- C2H5IN6PbS [P21/c], I_H, defect formation energy minimized over growth conditions: ML-r²SCAN with HSE06 band edges (remark: further charges may be stable) midgap formation energy 2.16 eV
- Mg2AuInS4 [I-42m], Au_In, defect formation energy minimized over growth conditions: ML-r²SCAN with HSE06 band edges (remark: further charges may be stable) midgap formation energy 1.20 eV
- HgCdS2 [Pmn21], V_S, defect formation energy minimized over growth conditions: ML-r²SCAN+rVV10 with HSE06 band edges (remark: further charges may be stable) midgap formation energy 1.04 eV
- MgCo7WO11 [I41/acd], interstitial K: an ML model of the study of a defect (r²SCAN, against HSE06's band edges) (remark: further charges may be stable) formation energy of the defect with the Fermi level at mid-gap, under growth conditions that favour it 4.65 eV